{"formula": "CdBe4O5", "sg": "I-4", "case": "neutral O vacancy, O-rich", "xc": "ML-r²SCAN+rVV10", "formation energy [eV]": 5.23}